Surrogate-model predictions

Q: What does ML-predicted r²SCAN+rVV10 give for the PdS$_2$(001) (Pbca)/NaYS$_2$(10$\bar{1}$4) (R$\bar{3}$m) interface?
A: The work of separation is 0.6 J/m².

Q: What does ML-predicted r²SCAN+rVV10 give for the TaN(100) (Fm$\bar{3}$m)/Lu$_2$Ti$_2$O$_7$(110) (Fd$\bar{3}$m) interface (remark: this method failed a lab check: work of separation)?
A: The work of separation is 1.4 J/m².